tetragonal GeHfTe (P4/nmm) by ML-r2SCAN meta-GGA => r2SCAN plasma frequency 3.67 eV
hexagonal Ag₂In₃TiY₃ (P-62m) by ML-r2SCAN meta-GGA => bare plasma frequency ω_pl 2.09 eV
trigonal Al₄Co₂O₉ (P-3c1), temp. 300 K by ML-r2SCAN meta-GGA => κ_lat without phonon-isotope scattering 32.2 W m-1 K-1
orthorhombic MgO₄Zr (Cmmm) by ML-r2SCAN meta-GGA => bulk elastic modulus 161 GPa
β-Al0.5In0.5GaO3/β-Al0.5In0.25Ga1.25O3 on β-Al0.75In0.25GaO3(010) by an ML model of a dielectric-dependent hybrid + SOC (remark: this method failed a lab check) => E_c(second layer) - E_c(first layer) 0.34 eV
TaCa glass (atomic ratio Ta:Ca = 70:30, density 2.943 g/cm³) by ML-r²SCAN+rVV10 (remark: a learned potential made the glass) => energy of formation 0.49 eV per atom
monoclinic Al₂S₅SrZn (C2/m) by ML-r2SCAN meta-GGA => electronic contribution to the dielectric constant from r2SCAN 4.54
rhombohedral Cl₂Mg (R-3m), chlorine vacancy diffusion, ion charge: -1, path: the easiest by ML-HSE06 on a learned potential's paths => migration barrier 0.64 eV
SrIrN (P42/mmc), N migration by the vacancy mechanism, path: the easiest by ML-r²SCAN on a learned potential's paths => migration barrier 1.98 eV
trigonal Fe₂O₆Ra (P-31m) by ML-HSE06 hybrid DFT => estimated bandgap energy 2.23 eV
amorphous Si79La15C6 oxynitride with 11% N by ML-r²SCAN+rVV10 (remark: a learned potential made the glass) => energy of formation -2.81 eV per atom
triclinic CuInSSe₂Zr (P1) by ML-r2SCAN meta-GGA => m_e* 0.80 m_0
monoclinic AlBiLa₂O₆ (P2₁/c), Zr_{La} center by ML-r²SCAN with HSE06 band edges (remark: further charges may be stable) => (+/0) defect level above the top of the valence band 3.12 eV
amorphous Si71Sr22Y7 oxide by ML-HSE06 hybrid DFT (remark: a learned potential made the glass) => estimated electronic gap counting tail states 5.54 eV
monoclinic GaMoO₁₂P₃ (102) (P2₁/c) by ML-r2SCAN meta-GGA => ionization potential (IP) 8.07 eV
monoclinic Pt₆TiZn₅ (010) (C2/m) by ML-r2SCAN meta-GGA => electron work function 4.71 eV
W (Pm-3n), dilute Ga solute by ML-r2SCAN meta-GGA => impurity solution energy relative to its pure element 0.50 eV
Al–C glass (35 at.% Al and 65 at.% C, density 2.042 g/cm³) by ML-r²SCAN+rVV10 (remark: a learned potential made the glass) => energy of formation 0.38 eV per atom
cubic FeRhSb (100) (F-43m) by ML-r2SCAN meta-GGA => electron work function 4.27 eV
trigonal H₃ISr₂ (P-3m1) by ML-r2SCAN meta-GGA => m_e* 0.61 m_0
tetragonal Mg₄Se (P-42₁c) by ML-r2SCAN meta-GGA => average linear thermal expansivity at room temperature 21.3 ppm/°C
aluminum silicon yttrium oxide glass (Si/(Al+Si+Y) = 0.16, Y/(Al+Si+Y) = 0.03) by ML-r²SCAN+rVV10 (remark: a learned potential made the glass) => energy of formation -3.20 eV per atom
LiLuPt3Be13 (P3m1) by ML-HSE06 hybrid DFT => estimated bandgap energy 0.05 eV
Bi(0001) in contact with Mo-terminated Mo₂B(001) by ML-r²SCAN+rVV10 (remark: this method failed a lab check) => ideal work of separation (W_sep) 2.02 J/m²